Surrogate-model predictions

Compound & Functional & Remark & Result \\
\hline
Pm-3m HoMg(110) on Cmcm ZrSi2(001) & estimated r2SCAN+rVV10 & - & ideal work of separation (W_sep) 2.55 J m-2 \\
P63/mmc Ti(0001) on Fm-3m ZrN(100) & estimated r2SCAN+rVV10 & - & ideal work of separation (W_sep) 3.47 J m-2 \\
tetragonal NbIr(101) with a hexagonal TaB2(10-11) overlayer & estimated r2SCAN+rVV10 & - & ideal work of separation (W_sep) 3.79 J m-2 \\
cubic BAs(111)A with a hexagonal Pt2Si3(0001) overlayer & estimated r2SCAN+rVV10 & this method failed a lab check: work of separation & ideal work of separation (W_sep) 2.56 J m-2 \\
Ce(111) in contact with Sc-terminated ScB2(0001) & estimated r2SCAN+rVV10 & this method has passed no lab check, and failed one on pairs that react & separation work 2.23 J m-2 \\
tetragonal LaCuOSe(100) with a trigonal Ta2C(01-11) overlayer & estimated r2SCAN+rVV10 & this method failed a lab check: work of separation & ideal work of separation (W_sep) 1.65 J m-2 \\
tetragonal BaCu2O2(001) with a cubic Ag(100) overlayer & estimated r2SCAN+rVV10 & this method failed a lab check: work of separation & ideal work of separation (W_sep) 1.14 J m-2 \\
hexagonal LiO(10-10) with an orthorhombic V3B4(001) overlayer & estimated r2SCAN+rVV10 & this method failed a lab check: work of separation & ideal work of separation (W_sep) 5.03 J m-2 \\